Estimated by a model fitted to DFT

[ML-predicted r2SCAN+rVV10] film of RbO(001) (Immm) on K3As(10-10) (P6_3/mmc): work of separation = 0.26 J/m²
[ML-predicted r2SCAN+rVV10] film of Cr5B3(101) (I4/mcm) on CsAgO(110) (I4/m) (remark: this method failed a lab check: work of separation): work of separation = 1.8 J/m²
[ML-predicted r2SCAN+rVV10] film of TiIr3(110) (Pm-3m) on SiC(110) (F-43m) (remark: this method failed a lab check: work of separation): work of separation = 4.09 J/m²
[ML-predicted r2SCAN+rVV10] film of FeSn(0001) (P6/mmm) on MgF2(100) (P4_2/mnm) (remark: this method failed a lab check: work of separation): work of separation = 0.36 J/m²
[ML-predicted r2SCAN+rVV10] film of AlGaAs2(100) (P-4m2) [zincblende (110)] on UO3(110) (Pm-3m): work of separation = 1.44 J/m²
[ML-predicted r2SCAN+rVV10] film of Pt2Ge3(100) (Pnma) on TbAs(100) (Fm-3m): work of separation = 1.73 J/m²
[ML-predicted r2SCAN+rVV10] film of Sc3InN(110) (Pm-3m) on La2TiO5(001) (Pnma) (remark: this method failed a lab check: work of separation): work of separation = 1.95 J/m²
[ML-predicted r2SCAN+rVV10] Bi(0001) on MoB2(01−12) (rhombohedral MoB2 structure) (remark: this method has passed no lab check, and failed one on pairs that react): work of separation = 1.44 J/m²
[ML-predicted r2SCAN+rVV10] film of WSi2(110) (I4/mmm) on NbP(101) (I4_1md): work of separation = 3.29 J/m²
[ML-predicted r2SCAN+rVV10] Pm-3m ZrRu(100) on P213 RuSi(100) (remark: this method failed a lab check: work of separation): work of separation = 4.83 J/m²
[ML-predicted r2SCAN+rVV10] film of Cr5B3(101) (I4/mcm) on K2MgH4(001) (I4/mmm) (remark: this method failed a lab check: work of separation): work of separation = 0.77 J/m²
[ML-predicted r2SCAN+rVV10] film of InGaSb2(112) (P-4m2) [zincblende (110)] on Mg2Ge(110) (Fm-3m): work of separation = 1.39 J/m²
[ML-predicted r2SCAN+rVV10] I4/mmm Ba4Sb2O(101) on Fm-3m CaO(100): work of separation = 0.48 J/m²
[ML-predicted r2SCAN+rVV10] film of InP(100) (F-43m) on ZrOS(100) (P2_13): work of separation = 2.16 J/m²
[ML-predicted r2SCAN+rVV10] film of Y3GaO6(110) (Cmc2_1) on K2PtS2(001) (Immm): work of separation = 0.91 J/m²
[ML-predicted r2SCAN+rVV10] P63/mmc Zn(0001) on P63/mcm Sc5Ge3(10-11): work of separation = 1.94 J/m²